Surrogate-model predictions for possibly hypothetical materials (not first-principles results)

We ran ML-r2SCAN with HSE06 band edges on Hf on Ti's site in CaTiSiO5 (C2/c) (in the growth that favours it most) (remark: further charges may be stable) and found that its energy of defect formation with the Fermi level at the gap centre is 0.01 eV.